Estimated by a model fitted to DFT

hexagonal La2O3 in P-3m1, carbon-vacancy pair (C_{O}–V_{La}) | ML-predicted HSE06 (remark: shallow levels aren't counted) | E_CBM - E(+/3+) 2.38 eV
sphalerite (ZnS), silver-molybdenum pair (Ag_{Zn}–Mo_{Zn}) | ML-estimated HSE06 (remark: shallow levels aren't counted) | donor ionization energy (0/+) 1.93 eV
2H-AlN, carbon-indium pair (C_{Al}–In_{Al}) | ML-predicted HSE06 (remark: shallow levels aren't counted) | donor ionization energy (0/+) 1.65 eV
wurtzite GaN in P63mc, zirconium-zirconium pair (Zr_{Ga}–Zr_{Ga}) | ML-estimated HSE06 (remark: shallow levels aren't counted) | E_CBM - E(+/2+) 0.28 eV
monoclinic HfO2, lanthanum-nitrogen pair (La_{Hf}–N_{i}) | surrogate HSE06 (remark: shallow levels aren't counted) | E_CBM - E(2+/3+) 5.38 eV
theta-Al2O3, gallium-sulfur pair (Ga_{Al}–S_{O}) | ML-predicted HSE06 (remark: shallow levels aren't counted) | E_CBM - E(0/2+) 5.39 eV
wurtzite BeO in P63mc, F on O's site next to Se on O's site | ML-estimated HSE06 (remark: shallow levels aren't counted) | E_CBM - E(-/+) 2.2 eV
diamond (C), bismuth-sulfur pair (Bi_{C}–S_{C}) | surrogate HSE06 (remark: shallow levels aren't counted) | E_CBM - E(-/0) 1.26 eV